Update: Cu2H8Se3I2O12 (#198) ML-estimated a-axis lattice constant is 0.892 nm. Update: CaTi4Fe3S12 (#204) ML-estimated a-axis lattice constant is 0.953 nm. Update: GdAl8SiAg4 (#139) ML-estimated a-axis lattice constant is 0.861 nm. Update: CrMoNbTaTi (Im-3m) ML-estimated a-axis lattice constant is 0.3383 nm. Update: Lu0.2Tb0.8VO4 (#141) ML-estimated a-axis lattice constant is 0.709 nm.